ML estimates for real and hypothetical materials

Within ML-r2SCAN, Ca3Au on H-terminated diamond(111) is found to have a γ_int of -0.41 J/m².